Rough figures, taken from calculations and perturbed at random

{"compound": "fluorite CaF2", "system": "vacancy on the F site", "method": "approximate HSE06", "distance of the +1/0 level below the conduction band [eV]": 1.6}
{"compound": "silicon", "system": "H_i interstitial beside P in place of one Si atom", "method": "approximate HSE06", "depth of the +2/0 level below the CBM [eV]": 1.64}
{"compound": "cubic BN", "system": "single H interstitial and Mg occupying one B site on neighbouring sites", "method": "approximate HSE06", "transition level below conduction band (0/-2) [eV]": 1.05}
{"compound": "m-HfO2", "system": "1NN complex of Sn at a site normally held by Hf with interstitial H", "method": "approximate HSE06", "E_C − ε(-1/-3) [eV]": 1.48}
{"compound": "monoclinic ZrO2", "space_group": "P21/c", "system": "C on O's site next to Nb on Zr's site", "method": "approximate HSE06", "depth of the -1/-2 level below the CBM [eV]": 0.4}
{"compound": "bixbyite Y2O3", "system": "Hf on Y's site next to Si on Y's site", "method": "approximate HSE06", "transition level below conduction band (-1/-2) [eV]": 0.28}
{"compound": "MgO", "space_group": "Fm-3m", "system": "F on O's site next to Sc on Mg's site", "method": "approximate HSE06", "remark": "at or just beyond a band edge in HSE06", "CBM-referenced depth of ε(0/-1) [eV]": -0.05}